Sm2Nb3V8O24 (Amm2) / ML-HSEsol (remark: without LO-TO splitting) / highest phonon wavenumber at q = 0 (without LO–TO splitting) 837 cm^-1
Fr3(Ga12H12)Br (R-3m, no. 166) / ML-r2SCAN meta-GGA (remark: without LO-TO splitting) / highest phonon wavenumber at q = 0 (without LO–TO splitting) 1854 cm^-1
Sr3In2P4 (C2/c, no. 15) / ML-r2SCAN+rVV10 (remark: without LO-TO splitting) / highest phonon wavenumber at q = 0 (without LO–TO splitting) 318 cm^-1
Ga3TiO6 (Cm, no. 8) / ML-r2SCAN+U (remark: without LO-TO splitting) / highest phonon wavenumber at q = 0 (without LO–TO splitting) 763 cm^-1